Machine-learning estimates, not calculations

Gd3GaO6(110) (Cmc21) on a ZnTiO3(10-14) (R-3) substrate by ML-r2SCAN+rVV10 -> work of separation 1.4 J/m²
TiIr3(110) (Pm-3m) on an YB12(110) (Fm-3m) substrate by ML-r2SCAN+rVV10 -> work of separation 4.85 J/m²
Nb2AlC(0001) (P63/mmc) on a Sr2TiO4(110) (I4/mmm) substrate by ML-r2SCAN+rVV10 (remark: this method failed a lab check: work of separation) -> work of separation 1.85 J/m²
VNi3(101) (I4/mmm) on a NbAu2(10-10) (P6/mmm) substrate by ML-r2SCAN+rVV10 -> work of separation 5 J/m²
Cmcm BaPd(010) on Fm-3m GeTe(110) by ML-r2SCAN+rVV10 (remark: this method failed a lab check: work of separation) -> work of separation 1.09 J/m²
I4/mcm Ta2B(001) on Fm-3m KH(110) by ML-r2SCAN+rVV10 (remark: this method failed a lab check: work of separation) -> work of separation 0.96 J/m²
Ta3Al2C(100) (P4132) on a PtTe2(0001) (P-3m1) substrate by ML-r2SCAN+rVV10 -> work of separation 1.56 J/m²
P-3m1 Ni2In3(0001) on P-3m1 CaZn2P2(0001) by ML-r2SCAN+rVV10 (remark: this method failed a lab check: work of separation) -> work of separation 1.22 J/m²